crystal & space group & case & method & remark & result \\
\hline
Au(001) on ZrC(001) (rock salt structure) & - & - & ML-r²SCAN+rVV10 & this method failed a lab check & work of separation 2.2 J/m² \\
melt-quenched amorphous hafnium aluminum oxide (Hf0.83Al0.17O1.915) & - & - & ML-r²SCAN with HSE06's shift & a learned potential made the glass; this method failed a lab check & predicted Tauc gap 5.5 eV \\
C12H17NO4 & P-1 & (001) surface & ML-r2SCAN & - & ionization potential 5.2 eV \\
stack of two GeTe2S6 monolayers & - & - & ML-r²SCAN+rVV10 & this method failed a lab check & work of separation 0.28 J/m² \\
SiO2/IrMg interface & - & - & ML-r2SCAN & a learned potential made the glass & unrelaxed work of separation 1.5 J/m² \\
BaHfN2 & I-42d, no. 122 & - & ML-HSE06 & - & predicted band gap 3.2 eV \\
stack of two LaAgAs2Se6 monolayers & - & - & ML-r²SCAN+rVV10 & this method failed a lab check & work of separation 0.29 J/m² \\
Al2O3/Lu interface, interfacial oxygen 4.5 nm⁻² & - & - & ML-r2SCAN & a learned potential made the glass; this method failed a lab check & effective work function 3.3 eV \\
CdZnGe2P4 & I-4 & O on P's site & ML-r²SCAN with HSE06 band edges & further charges may be stable & transition level above valence band (+1/0) 0.7 eV \\
Rh (100) contact to 1L phosphorene & - & - & ML-r²SCAN+rVV10 with HSE06 band edges & this method failed a lab check & electron barrier 0.4 eV \\
Ge2O10Zr3 & I4_1/a, no. 88 & - & ML-r2SCAN & - & bulk modulus 226 GPa \\
AgHg2S4Sc3Te3 & Pmn2_1, no. 31 & Ag–Hg antisite pair, charge: 0 & ML-r2SCAN & - & energy to exchange two nearby atoms 0.0 eV \\
IPb2Sb & R-3m, no. 166 & interstitial H atom & an ML model of the study of a defect (r²SCAN+rVV10, against HSE06's band edges) & further charges may be stable & defect's formation energy in mid-gap, under the growth that favours it 1.5 eV \\
GaAs/InAlAs (56.25% In) interface, (001) orientation, at the in-plane lattice constant of InAs & - & - & ML-HSE06 with spin–orbit coupling & this method failed a lab check & electron barrier from the first layer into the second 0.3 eV \\
Ge/Ge interface, (001) orientation, at the in-plane lattice constant of AlAs0.8125Sb0.1875 & - & - & ML-HSE06 with spin–orbit coupling & this method failed a lab check & electron barrier from the first layer into the second 0.0 eV \\
CdS2Zn (112) & P-4m2, no. 115 & - & an ML model of the study of adsorption in HSE06+D4 (starting from r²SCAN's structures) & - & adsorption energy of CO by HSE06+D4 -0.4 eV \\
B5Be2GdO11 & Pna2_1, no. 33 & - & ML-r2SCAN & - & hole mass 11 m_e \\
Co3Te6Y & P2_1/m, no. 11 & neutral Te vacancy defect, Te-rich limit & ML-r2SCAN & - & formation energy 1.5 eV \\
In4GaAs3P2 & Imm2 & at 300 K & ML-r²SCAN+rVV10 & - & isotopically pure lattice thermal conductivity 23 W/(m K) \\
RbSr2BiSe10O24 & P21/c & (11-1) surface & ML-r²SCAN+rVV10 & - & ionization potential 6.3 eV \\
Fe (110)/hexagonal MoS2 (0001) stack & - & - & ML-r²SCAN+rVV10 with HSE06 band edges & this method failed a lab check & electron barrier 0.7 eV \\
GaPSb (37.5% Sb)/In0.25Al0.125Ga0.625P interface, (001) orientation, at the in-plane lattice constant of InP & - & - & ML-HSE06 with spin–orbit coupling & this method failed a lab check & electron barrier from the first layer into the second 0.0 eV \\
CaO7P2Rh (100) & Imma, no. 74 & from the bulk band edges & ML-r²SCAN+U & - & ionization potential 5.6 eV \\
G-type praseodymium disilicate (010) & - & - & ML-r2SCAN & - & surface energy 1.0 J/m² \\